Task: estimate the ML-optB86b-vdW result for trigonal ruthenium dibromide [P-3m1, trigonal].
Answer: formation energy -0.18 eV/atom

Task: estimate the ML-r2SCANh result for monoclinic LaYZr2Cd2O10 [C2/m, monoclinic] (remark: without LO-TO splitting).
Answer: highest zone-center phonon frequency 835 cm-1

Q: What does ML-r²SCAN give for monoclinic RuTiO4 [P2_1/c, monoclinic]?
A: The bulk modulus is 247 GPa.

Q: What does ML-r2SCAN+rVV10 with HSE06 band edges give for ML MoS2/Mo(100) (remark: this method failed a lab check)?
A: The electron barrier is 0.79 eV.

Task: estimate the ML-r²SCAN result for Ba12Ti6Sn [Im-3].
Answer: plasma frequency 1.19 eV

Task: estimate the ML-r²SCAN result for monoclinic Ca2Pd2Ga [C2/c, monoclinic].
Answer: shear modulus 29.0 GPa

Task: estimate the ML-r2SCAN+rVV10 with HSE06 band edges result for the 4H-structured SiC(11−20)–CuPd(110) interface.
Answer: electron barrier 1.68 eV

Task: estimate the ML-r²SCAN result for a Nb contact on CdZnTe2(001).
Answer: interface energy 0.56 J/m²

Task: estimate the ML-r²SCAN result for cubic MgPd [Pm-3m, cubic].
Answer: predicted band gap 0.00 eV

Task: estimate the ML-r²SCAN result for amorphous Si55Y45 oxide (remark: a learned potential made the glass).
Answer: static dielectric constant 9.9

Task: estimate the ML-r2SCAN with HSE06 band edges result for a ZrCo contact on Si(111) (remark: this method failed a lab check).
Answer: electron barrier 0.31 eV

Task: estimate the ML-r²SCAN result for tetragonal ZnBeS2(102) [I-42d, tetragonal] (from the bulk band edges).
Answer: ionization energy 6.50 eV

Q: What does ML-r2SCAN+rVV10 give for tetragonal SrGeN2(001) [P4/nmm, tetragonal]?
A: The ionization energy is 2.41 eV.

Task: estimate the ML-r2SCAN with HSE06 band edges result for a Zr-for-Ho substitution (Zr(Ho)) in monoclinic LiHo3Ge2O8F2 [C2/c, monoclinic] (at the allowed chemical potentials that minimize its formation energy) (remark: further charges may be stable).
Answer: formation energy with Fermi level in mid gap 0.05 eV

Task: estimate the ML-r2SCAN+rVV10 result for monoclinic Ba3CdIn2Cu2S8 [C2/c, monoclinic].
Answer: hole mass 2.21 m_e

Q: What does ML-r²SCAN give for trigonal Ba2Ag2WTe5 [P-3, trigonal]?
A: The predicted band gap is 0.07 eV.

Task: estimate the ML-r²SCAN result for orthorhombic SrHfSnS5 [P2_12_12_1, orthorhombic] (at T = 300 K).
Answer: isotopically pure lattice thermal conductivity 1.09 W/(m K)

Q: What does ML-r²SCAN give for X2-type Dy2SiO5(11-2) (remark: 4f levels left out)?
A: The ionization energy is 6.64 eV.

Q: What does ML-r2SCAN+rVV10 give for the CdF2(110)–CuZn(110) interface (remark: this method failed a lab check)?
A: The work of separation is 1.06 J/m².

Q: What does ML-r²SCAN give for amorphous Si63La23Ca14 oxide (remark: a learned potential made the glass)?
A: The static dielectric constant is 9.5.

Task: estimate the ML-HSE06 + SOC result for Al0.25Ga0.75As0.125P0.875/Al0.9375Ga0.0625As0.875Sb0.125 grown on GaAs(001) (remark: this method failed a lab check).
Answer: electron barrier from the first layer into the second 0.05 eV

Q: What does ML-r2SCAN+rVV10 give for bilayer TaSe4Cl (remark: this method failed a lab check)?
A: The work of separation is 0.282 J/m².

Q: What does ML-HSE06 + SOC give for GaAsP (56.25% P)/In0.125Al0.875As0.125P0.875 grown on In0.5Ga0.5P(001) (remark: this method failed a lab check)?
A: The hole barrier from the first layer into the second is 0.64 eV.

Q: What does ML-r2SCAN with HSE06 band edges give for a vanadium-for-Sn substitution in triclinic SnGe4Si2 [P-1, triclinic] (remark: further charges may be stable)?
A: The transition level above valence band (+1/0) is 0.01 eV.

Task: estimate the ML-r²SCAN result for CrMnAs2 [P21/m].
Answer: plasma frequency 2.95 eV

Task: estimate the ML-r²SCAN result for orthorhombic Sr3SiP4 [Pnma, orthorhombic] (remark: without LO-TO splitting).
Answer: highest zone-center phonon frequency 509 cm-1

Task: estimate the ML-r²SCAN result for orthorhombic BaCa4ZrTiZnS10 [Cmc2_1, orthorhombic].
Answer: bulk modulus 54 GPa

Q: What does an ML model of the study of a defect (r2SCAN+rVV10, against HSE06's band edges) give for a H interstitial defect (H(i)) in monoclinic Cu2ZnGeTe3S [Cm, monoclinic] (remark: further charges may be stable)?
A: The defect's formation energy in mid-gap, under the growth that favours it is 1.68 eV.

Task: estimate the ML-r2SCAN+rVV10 result for monoclinic C11H16ClN5O2 [Cc, monoclinic].
Answer: mean electron effective mass 8.3 m_e

Q: What does ML-r²SCAN give for amorphous Ti37B35Zr28 alloy (remark: a learned potential made the glass)?
A: The formation energy is -0.31 eV/atom.

Task: estimate the ML-r²SCAN result for NbH2 on Ge(110).
Answer: interface energy 1.07 J/m²

Q: What does ML-HSE06 give for rhombohedral InF4Se [R-3m, rhombohedral]?
A: The predicted band gap is 1.44 eV.